Surrogate-model predictions

At the estimated HSE06 hybrid DFT level, Ca diffusing interstitially in scandium sesquioxide (Sc₂O₃) (#206) (bixbyite, doubly positive) shows a migration barrier of 1.82 eV.
At the estimated HSE06 hybrid DFT level, the complex formed by Cl in an interstitial position and substitutional P in diamond (carbon) (remark: shallow levels aren't counted) shows a (1+/0) donor level above the valence band of 2.95 eV.
At the ML-HSE06 hybrid DFT level, Al on Hf's site next to a vacancy of Zr in HfZrO4 (Pc) (an ordered alloy) (remark: shallow levels aren't counted) shows a (1-/3-) transition level above the valence band of 1.87 eV.
According to estimated HSE06 hybrid DFT, the complex formed by a native Ga interstitial and Ga-site Li in beta-gallium sesquioxide (#12) has an E_bind for neutral pair from neutral constituents (positive if bound) of 8.34 eV.
According to ML-predicted HSE06 hybrid DFT, the complex formed by Li in an interstitial position and Li in an interstitial position in germanium (Ge) has an E_bind for Fermi energy at the valence band edge (positive if bound) of -0.24 eV.
According to ML-r2SCAN meta-GGA, Al diffusing interstitially in zinc monoxide (ZnO) (singly positive) has a migration barrier of 1.14 eV.
At the surrogate r2SCAN meta-GGA level, Ag migration by the interstitial mechanism in InGaAs2 (P-4m2) (ordered zinc-blende, charge +2) shows a migration barrier of 0.57 eV.
According to estimated HSE06 hybrid DFT, the complex formed by a Hf vacancy defect and Hf-site Ba in monoclinic hafnium(IV) oxide (#14) has an E_bind for (Ba_{Hf}–Vac_{Hf})⁶⁻ from Ba_{Hf}²⁻ + Vac_{Hf}⁴⁻ (positive if bound) of -0.52 eV.
According to ML-r2SCAN meta-GGA, Vac_{As}-mediated I_{As} diffusion in gallium monoarsenide (GaAs) (doubly negative) has a migration barrier of 3.18 eV.
According to ML-predicted HSE06 hybrid DFT, the complex formed by Zn-site W and Te-site Se in zinc telluride (ZnTe) (remark: shallow levels aren't counted) has a (1+/0) donor level above the valence band of 0.86 eV.
At the ML-HSE06 hybrid DFT level, As on Zr's site next to a vacancy of O in monoclinic ZrO2 (P21/c) shows an E_bind for (As_{Zr}–Vac_{O})²⁻ from As_{Zr}²⁻ + Vac_{O}⁰ (positive if bound) of 1.92 eV.
According to estimated HSE06 hybrid DFT, P on Hf's site next to Sr on Si's site in HfSiO4 (I41/amd) has an E_bind for (P_{Hf}–Sr_{Si})³⁺ from P_{Hf}¹⁺ + Sr_{Si}²⁺ (positive if bound) of 1.1 eV.